ML estimates for real and hypothetical materials

crystal  method  remark  density [g/cm³]
non-crystalline Si0.73B0.27OxNy (N/(N+O) = 0.16)  ML-r2SCAN+rVV10  a learned potential made the glass  2.21
non-crystalline Si0.77B0.12Ti0.11OxNy (N/(N+O) = 0.12)  ML-r2SCAN+rVV10  a learned potential made the glass  2.40